{"compound": "monolayer MoSSe (Se side down) on Ti2CCl2", "method": "ML-r2SCAN+rVV10", "unrelaxed work of separation [J/m²]": 0.29}
{"compound": "single-layer SnS in contact with VS2", "method": "ML-r2SCAN+rVV10", "unrelaxed work of separation [J/m²]": 0.40}
{"compound": "single-layer ZrS3 in contact with HfTe2", "method": "ML-r2SCAN+rVV10", "unrelaxed work of separation [J/m²]": 0.26}
{"compound": "monolayer BiOCl on Ti3C2Cl2", "method": "ML-r2SCAN+rVV10", "unrelaxed work of separation [J/m²]": 0.21}
{"compound": "monolayer WSi2N4 on VSe2", "method": "ML-r2SCAN+rVV10", "unrelaxed work of separation [J/m²]": 0.31}
{"compound": "monolayer InSe on Pb(100)", "method": "ML-r2SCAN+rVV10", "unrelaxed work of separation [J/m²]": 0.30}
{"compound": "single-layer GaS in contact with VTe2", "method": "ML-r2SCAN+rVV10", "unrelaxed work of separation [J/m²]": 0.25}
{"compound": "single-layer SnSe in contact with PtTe2", "method": "ML-r2SCAN+rVV10", "unrelaxed work of separation [J/m²]": 0.39}